Q: What does ML-HSE06 + SOC give for Al0.125Ga0.875As/In0.9375Ga0.0625P on InAs(001) (remark: this method failed a lab check)?
A: The VBO (Al0.125Ga0.875As relative to In0.9375Ga0.0625P) is 0.5 eV.

Task: estimate the ML-HSE06 + SOC result for a Hg0.125Zn0.5Mg0.375S0.6875Se0.3125/AlAs heterostructure on a (001) GaP0.5Sb0.5 substrate (remark: this method failed a lab check).
Answer: VBO (Hg0.125Zn0.5Mg0.375S0.6875Se0.3125 relative to AlAs) -1.0 eV

Task: estimate the ML-HSE06 + SOC result for an In0.125Ga0.875As/In0.5625Al0.375Ga0.0625As heterostructure on a (110) InP substrate (remark: this method failed a lab check).
Answer: VBO (In0.125Ga0.875As relative to In0.5625Al0.375Ga0.0625As) 0.3 eV

Q: What does ML-HSE06 + SOC give for Zn0.1875Mg0.8125Se/Cd0.3125Mg0.6875S0.875Te0.125 on GaAs(001) (remark: this method failed a lab check)?
A: The VBO (Zn0.1875Mg0.8125Se relative to Cd0.3125Mg0.6875S0.875Te0.125) is -0.2 eV.